Surrogate-model predictions

Calculations on the Re_Hf–Li_Zr complex in ordered Hf0.5Zr0.5O2 (space group Pc) (alloy in an ordered configuration) with estimated DFT-HSE06 yield an E_bind (Li_Zr³⁻ + Re_Hf³⁻ ⇌ (Li_Zr–Re_Hf)⁶⁻, energy cost of separating the pair) of -1.02 eV. With surrogate DFT-HSE06, we obtain for the N_i–Ga_Si complex in 4H-SiC an E_bind (Ga_Si⁻ + N_i⁺ ⇌ (Ga_Si–N_i)⁰, energy cost of separating the pair) of 0.85 eV. Calculations on the Nb_Al–Mn_Al complex in wurtzite AlN (space group P6_3mc) with ML-DFT-HSE06 (remark: shallow levels aren't counted) yield an E(+/2+) - E_VBM of 1.17 eV. Calculations on the Sn_Al–Se_O complex in α-Al2O3 with surrogate DFT-HSE06 yield an E_bind (neutral defects, energy cost of separating the pair) of 0.45 eV. Calculations on Be on Si's site next to interstitial K in alpha-quartz SiO2 (space group P3221) with ML-predicted DFT-HSE06 yield an E_bind (Be_Si²⁻ + K_i⁺ ⇌ (Be_Si–K_i)⁻, energy cost of separating the pair) of 2.84 eV. Calculations on the In_Ga–As_Ga complex in wurtzite GaN with ML-DFT-HSE06 (remark: shallow levels aren't counted) yield an E(0/2+) - E_VBM of 2.49 eV.